All results below come from a machine-learned surrogate that estimates what the named method would give; none is a calculation or measurement. Some random noise has been added.

Note on rhenium diboride-type ReB2(10-10) covered first with O at 5.8 atoms per nm² and then with NiAl(110) (remark: not checked against measurements): relaxed film-substrate work of separation with surrogate r2SCAN is 1.67 J/m2.
For the pair binding energy (neutral charge states, negative if unbound) for a complex of a single Sr atom replacing W and a single Pd interstitial at nearest-neighbour separation in bulk 2H-WS2, the surrogate HSE06 value is 1.6 eV.
Using surrogate HSE06, we find that the pair binding energy (energy of the isolated neutral defects minus that of the neutral pair) for Mn occupying one In site next to a vacant Ga site in crystalline InGaZnO4, with Ga and Zn ordered in rows is 1.43 eV.
As for the first-neighbour pair formed by the Ru_i defect and F occupying one As site in AlAs (F-43m), the neutral complex binding energy with surrogate HSE06 comes out at 1.6 eV.
At the surrogate HSE06 level, the defect binding energy (pair and separate parts all uncharged, positive means bound) for the nearest-neighbour pair of the F_i defect and the S_i defect in SiGe, ordered as zinc blende (the real alloy is random) is about 1.33 eV.
We report the surrogate HSE06 binding energy for a single Li atom replacing Si and Cl substituting for Si in adjacent positions in the silicon lattice (remark: all defects neutral) as 3.71 eV.
